Surrogate-model predictions for possibly hypothetical materials (not calculations):

ML-DFT-r2SCAN run on V6ZnIr2Pd2Rh (space group #123) finished: electronic density of states at the Fermi level N(E_F) = 0.7 per eV per atom
ML-DFT-r2SCAN run on NdFe2Be2 (space group #225) finished: electronic density of states at the Fermi level N(E_F) = 0.59 per eV per atom
ML-DFT-r2SCAN run on La12Ga2Si3Ni (space group #25) finished: electronic density of states at the Fermi level N(E_F) = 0.9 per eV per atom
ML-DFT-r2SCAN run on Nb5Tc16Bi23N2 (space group #1) finished: electronic density of states at the Fermi level N(E_F) = 0.43 per eV per atom